AlAsCdSe(102) slab (#25)
functional: ML-r²SCAN
ionization potential: 5.67 eV

MnAsSe2Br (No. 62)
functional: ML-HSE06
predicted band gap: 1.97 eV

Al$_4$Mn$_3$ (#139)
functional: ML-r²SCAN
bulk modulus: 89 GPa

Cs$_4$S$_{14}$Ti$_3$(001) slab (#15)
functional: ML-r2SCAN+rVV10
surface energy: 0.21 J/m²

Fe$_5$V$_3$Zn$_2$ (#139)
functional: ML-r²SCAN
plasma frequency: 2.81 eV

LaPt$_3$Zn$_3$ (#11)
functional: ML-r²SCAN
energy of formation: -0.79 eV per atom

Ti(0001) on NbB(010) (CrB structure)
functional: ML-r2SCAN+rVV10
remark: this method failed a lab check
work of separation: 4.75 J/m²

largely disordered PtRe/amorphous ZrO$_2$ stack, interfacial oxygen 4.5 nm⁻²
functional: ML-r²SCAN
remark: a learned potential made the glass
unrelaxed work of separation: 2.61 J/m²